# Neural-network predictions (not first-principles results)

TaC(100)/ML ZrS$_3$
functional: ML-r2SCAN+rVV10 with HSE06 band edges
remark: this method failed a lab check
electron barrier height: 0.0 eV

Au(100)/ML MoSSe (Se side down)
functional: ML-r2SCAN+rVV10 with HSE06 band edges
remark: this method failed a lab check
electron barrier height: 0.9 eV

NbC(100)/ML MoSe$_2$
functional: ML-r2SCAN+rVV10 with HSE06 band edges
remark: this method failed a lab check
electron barrier height: 0.3 eV

Re(10$\bar{1}$0)/ML PdSe$_2$
functional: ML-r2SCAN+rVV10 with HSE06 band edges
remark: this method failed a lab check
electron barrier height: 1.3 eV

RuO$_2$(110)/ML phosphorene
functional: ML-r2SCAN+rVV10 with HSE06 band edges
remark: this method failed a lab check
electron barrier height: 0.4 eV

TaC(100)/ML MoSe$_2$
functional: ML-r2SCAN+rVV10 with HSE06 band edges
remark: this method failed a lab check
electron barrier height: 0.3 eV

WSi$_2$(110)/ML Sb$_2$Te$_3$
functional: ML-r2SCAN+rVV10 with HSE06 band edges
remark: this method failed a lab check
electron barrier height: -0.2 eV

Os(0001)/ML BiOBr
functional: ML-r2SCAN+rVV10 with HSE06 band edges
remark: this method failed a lab check
electron barrier height: -0.4 eV

TaN(110)/ML TiS$_3$
functional: ML-r2SCAN+rVV10 with HSE06 band edges
remark: this method failed a lab check
electron barrier height: 0.0 eV

Ru(11$\bar{2}$0)/ML PbI$_2$
functional: ML-r2SCAN+rVV10 with HSE06 band edges
remark: this method failed a lab check
electron barrier height: 0.7 eV

Au(111)/ML GaSe
functional: ML-r2SCAN+rVV10 with HSE06 band edges
remark: this method failed a lab check
electron barrier height: 1.0 eV

monolayer BiOBr on Au(100)
functional: ML-r2SCAN+rVV10 with HSE06 band edges
remark: this method failed a lab check
electron barrier height: -0.2 eV

monolayer MoSSe (Se side down) on ZrC(100)
functional: ML-r2SCAN+rVV10 with HSE06 band edges
remark: this method failed a lab check
electron barrier height: 0.5 eV

Td-WTe$_2$/ML PdSe$_2$
functional: ML-r2SCAN+rVV10 with HSE06 band edges
remark: this method failed a lab check
electron barrier height: 1.1 eV

Pt$_3$Sn(111)/ML PtSe$_2$
functional: ML-r2SCAN+rVV10 with HSE06 band edges
remark: this method failed a lab check
electron barrier height: 0.9 eV

TiSe$_2$/ML ZrSe$_2$
functional: ML-r2SCAN+rVV10 with HSE06 band edges
remark: this method failed a lab check
electron barrier height: 0.5 eV

HfSiS/ML arsenene
functional: ML-r2SCAN+rVV10 with HSE06 band edges
remark: this method failed a lab check
electron barrier height: 1.2 eV

TiTe$_2$/ML PdSe$_2$
functional: ML-r2SCAN+rVV10 with HSE06 band edges
remark: this method failed a lab check
electron barrier height: 1.3 eV

Rh(100)/ML BiOBr
functional: ML-r2SCAN+rVV10 with HSE06 band edges
remark: this method failed a lab check
electron barrier height: -0.4 eV

Ir(111)/ML PdS$_2$
functional: ML-r2SCAN+rVV10 with HSE06 band edges
remark: this method failed a lab check
electron barrier height: 0.7 eV

Ru(0001)/ML SnS
functional: ML-r2SCAN+rVV10 with HSE06 band edges
remark: this method failed a lab check
electron barrier height: 0.8 eV

VTe$_2$/ML BiOI
functional: ML-r2SCAN+rVV10 with HSE06 band edges
remark: this method failed a lab check
electron barrier height: 0.0 eV

CuZn(110)/ML BiOBr
functional: ML-r2SCAN+rVV10 with HSE06 band edges
remark: this method failed a lab check
electron barrier height: -0.2 eV

NiSi$_2$(110)/ML Bi$_2$Se$_3$
functional: ML-r2SCAN+rVV10 with HSE06 band edges
remark: this method failed a lab check
electron barrier height: -0.7 eV

Td-WTe$_2$/ML HfS$_2$
functional: ML-r2SCAN+rVV10 with HSE06 band edges
remark: this method failed a lab check
electron barrier height: 0.2 eV

Bi(0001)/ML GaS
functional: ML-r2SCAN+rVV10 with HSE06 band edges
remark: this method failed a lab check
electron barrier height: 0.5 eV

ZrSiTe/ML MoSe$_2$
functional: ML-r2SCAN+rVV10 with HSE06 band edges
remark: this method failed a lab check
electron barrier height: 1.2 eV

RuO$_2$(110)/ML α-In$_2$Se$_3$ (octahedral In down)
functional: ML-r2SCAN+rVV10 with HSE06 band edges
remark: this method failed a lab check
electron barrier height: 0.1 eV

Y(0001)/ML BiOBr
functional: ML-r2SCAN+rVV10 with HSE06 band edges
remark: this method failed a lab check
electron barrier height: -0.7 eV

monolayer GeS on ZrC(100)
functional: ML-r2SCAN+rVV10 with HSE06 band edges
remark: this method failed a lab check
electron barrier height: 1.2 eV

monolayer GeSe on Cd(0001)
functional: ML-r2SCAN+rVV10 with HSE06 band edges
remark: this method failed a lab check
electron barrier height: 0.7 eV

TiN(100)/ML WSi$_2$N$_4$
functional: ML-r2SCAN+rVV10 with HSE06 band edges
remark: this method failed a lab check
electron barrier height: 0.1 eV